These calculated values have been blurred a little, so none is exact.

The table lists the approximate r2SCAN energy of the highest-lying transition state in which the impurity atom moves for S migration by the vacancy mechanism in ZnO (P63mc, wurtzite, on O's site, paired with a vacancy of O, charge +2) as 0.97 eV.
Approximate r2SCAN predicts the diffusion activation energy Q for W migration by the vacancy mechanism in Ag (Fm-3m, fcc, on Ag's site, paired with a vacancy of Ag) (remark: The lowest form has the vacancy as far from the guest as the definition allows, so they may repel, and be kept together only by the definition) to be 1.6 eV.
Approximate HSE06 with spin–orbit coupling puts the barrier height for electrons going from Al₀.₆₂₅Ga₀.₃₇₅P to Al₀.₃₁₂₅Ga₀.₆₈₇₅P for the AlGaP (Al content 62.5%)–AlGaP (Al content 31.25%) heterointerface, strained to Al₀.₃₁₂₅Ga₀.₆₈₇₅P (001) at 0.17 eV.
Checked the approximate HSE06 with spin–orbit coupling barrier height for electrons going from Ge₀.₉₆₈₇₅Sn₀.₀₃₁₂₅ to Si₀.₇₁₈₇₅Ge₀.₂₅Sn₀.₀₃₁₂₅ for Ge0.96875Sn0.03125/Si0.71875Ge0.25Sn0.03125 on Ge(001) and got about -0.50 eV.
If you need the E(+5/+6) - E_VBM for a C–W defect pair (C_O–W_In) in cubic In₂O₃ (remark: C_O–W_In(+6) has rearranged away from the named sites; the host may rearrange around C_O–W_In(+6); C_O–W_In(+6) may not be converged; C_O–W_In(+5) has rearranged away from the named sites; the host may rearrange around C_O–W_In(+5); C_O–W_In(+5) may not be converged; a level of C_O–W_In may be missing), approximate PBE0 gives 1.3 eV.
The approximate r2SCAN data give the energy of the highest-lying transition state in which the impurity atom moves for diffusion of the Ga_Mo-V_Mo complex in bcc Mo as about 0.51 eV.
Note that the approximate r2SCAN interface segregation energy E_seg with respect to bulk Si for lead occupying germanium or silicon sites at the interface of silicon grown on (001)-oriented Si₀.₇₅Ge₀.₂₅ (2D concentration of 1.66×10¹⁴ atoms per cm²) (remark: the alloy is an ordered stand-in) is -0.01 eV.
In the approximate r2SCAN (VASP, unrelaxed) description of P substituting for Si in atomic layer 2 of the interface between amorphous Ti₀.₅₀Si₀.₅₀ and Si (site 2, coordinated by 1 Ti and 4 Si, sample 26), the bulk-to-site segregation energy is -0.28 eV.
What does approximate r2SCAN give for the pair binding energy (positive if bound) for (N_O–Hᵢ)⁺⁶ formed from N_O⁺⁵ + Hᵢ⁺¹ of a N–H defect pair (N_O–Hᵢ) in m-ZrO₂ (remark: N_O–H_i(+6) may not be converged)? about -0.51 eV.
Approximate r2SCAN predicts the E_seg (relative to bulk GaAs) for the Sc-for-Al or Sc-for-Ga substitution at the heterointerface of Al₀.₅Ga₀.₅As on (001)-oriented GaAs (2D concentration of 1.56×10¹⁴ atoms per cm²) to be -0.1 eV.
In the case of substitutional As on Ge or Si sites at the Si₀.₇₅Ge₀.₂₅/Si(110) interface (2D concentration of 1.19×10¹⁴ atoms per cm²) (remark: the alloy is an ordered stand-in), the E_seg (relative to bulk Si₀.₇₅Ge₀.₂₅) from approximate HSE06 is about 0.01 eV.
Method: approximate HSE06; property: barrier height for holes going from In₀.₅Al₀.₅As to In₀.₅Ga₀.₅As; structure: the In₀.₅Al₀.₅As/In₀.₅Ga₀.₅As(001) interface; value: about -0.45 eV.
Evaluating the metastable donor ionization energy (0/+1) for an O–H defect pair (O_As–Hᵢ) in zinc blende GaAs with approximate HSE06 gives 0.99 eV.
The approximate PBE0 number for the E(+1/+2) - E_VBM of a H–N defect pair (Hᵢ–Nᵢ) in w-AlN is about 1.28 eV.
For a N–O defect pair (N_C–Oᵢ) in 4H-SiC (P6₃mc, No. 186), we find the approximate HSE06 pair binding energy (positive if bound) for neutral defects to be 1.24 eV.
